Compound, Space group, Case, Method, Remark, Result
"In₀.₅Al₀.₁₈₇₅Ga₀.₃₁₂₅As/InGaSb (In content 43.75%) heterostructure, coherently strained to (001)-oriented In₀.₂Ga₀.₈As", -, -, ML-HSE06 with spin–orbit coupling, this method failed a lab check, CBO (second layer relative to the first layer) 0.26 eV
PtTe2 on InGaP2(001), -, -, ML-r²SCAN with HSE06 band edges, this method failed a lab check, φBn 1.04 eV
a-(SiO₂)₀.₆₃₂(La₂O₃)₀.₂₉(MgO)₀.₀₇₇, -, -, ML-DFT (r2SCAN), a learned potential made the glass, estimated Eg including tail states 4.53 eV
TaTi3V4Fe8Sb8, Pm, (011) surface, ML-DFT (r2SCAN), -, surface energy γ 1.31 J/m^2
"BaGeO₃/KTa₀.₂₅Sb₀.₇₅O₃ heterostructure, coherently strained to (001)-oriented LaInO₃", -, -, an ML model of a dielectric-dependent hybrid with spin–orbit coupling, this method failed a lab check, VBO (first layer relative to the second layer) 0.50 eV
rhombohedral ScAgO₂, No. 166, -, ML-DFT (r2SCAN), without LO-TO splitting, ω_max(Γ) 637 cm-1
cubic cobalt (Co), No. 213, dilute Bi dopant, ML-DFT (r2SCAN), -, heat of solution with respect to the pure elemental solute 2.22 eV
orthorhombic potassium metatitanate (K₂TiO₃), No. 63, "Ti-site Nb (NbTi), growth conditions giving the lowest defect formation energy", ML-r²SCAN with HSE06 band edges, further charges may be stable, formation energy with the Fermi level at midgap -0.33 eV
CoAl(110) bonded to scheelite-type BaWO₄(001), -, -, ML-r²SCAN+rVV10, this method failed a lab check, interfacial work of separation 0.68 J/m^2
Ga(010) on PdSi(011) (MnP structure), -, -, ML-r²SCAN+rVV10, this method failed a lab check, interfacial work of separation 2.10 J/m^2
Sr2CuCoO3S, P4/nmm, -, ML-hybrid DFT (HSE06), -, average electron effective mass 2.8 m0
monoclinic NaAgSnS₃, No. 9, at 300 kelvin, ML-DFT (r2SCAN), -, lattice thermal conductivity κl in the absence of isotopic disorder 0.59 W/mK
cubic Pb₂Pr₂O₇, No. 227, "Pr monovacancy (VPr), growth conditions giving the lowest defect formation energy", ML-r²SCAN with HSE06 band edges, further charges may be stable, formation energy with the Fermi level at midgap 4.75 eV
crystalline Ta₃Zn on a-HfO₂, -, -, ML-DFT (r2SCAN), a learned potential made the glass, unrelaxed W_sep 3.26 J/m^2
ZrRu/GaSb(100) Schottky contact, -, -, ML-DFT (r2SCAN), -, specific interface energy γi 0.65 J/m^2
orthorhombic NaPtAsTe₂, No. 36, (010)-oriented surface, ML-r²SCAN+rVV10, -, ionization energy 3.48 eV
"β-Al₀.₅In₀.₂₅Ga₁.₂₅O₃/β-(Al₀.₇₅Ga₀.₂₅)₂O₃ heterostructure, coherently strained to (001)-oriented β-Al₀.₅In₀.₂₅Ga₁.₂₅O₃", -, -, an ML model of a dielectric-dependent hybrid with spin–orbit coupling, this method failed a lab check, VBO (first layer relative to the second layer) 0.35 eV
Al₄₈Ni₃₀Si₂₂ metallic glass, -, -, ML-DFT (r2SCAN), a learned potential made the glass; the modulus is about 15% above a fully relaxed glass's, Young modulus 137 GPa
rhombohedral LiRhO₂(10-14)/rhombohedral RbErS₂(0001) heterointerface, -, -, ML-r²SCAN+rVV10 with HSE06 band edges, 4f levels left out, VBO (film relative to the substrate) -1.83 eV
monoclinic NaTiAg₃Se₃S, No. 15, (100)-oriented surface, ML-DFT (r2SCAN), -, ionization energy 4.84 eV
tetragonal NaMnTlCl₆, No. 102, -, ML-r²SCAN+U, -, average electron effective mass 0.62 m0
crystalline Ti3Hf on amorphous ZrO2, -, -, ML-DFT (r2SCAN), a learned potential made the glass, unrelaxed W_sep 4.87 J/m^2
FrF5, P4332, -, ML-DFT (r2SCAN), -, G-modulus 4.81 GPa
body-centered cubic tantalum metal, -, dilute Ge dopant, ML-DFT (r2SCAN), -, heat of solution with respect to the pure elemental solute -0.56 eV